Surrogate-model predictions

[estimated r2SCAN+rVV10] CuAu₃(100) (Pm-3m) deposited on Sr₃SiO(100) (Pnma) (remark: this method failed a lab check: work of separation): interfacial work of separation = 2.2 J m⁻²
[estimated r2SCAN+rVV10] I4/mcm Pt3Ge(101) on Fm-3m Ni(111): interfacial work of separation = 3.7 J m⁻²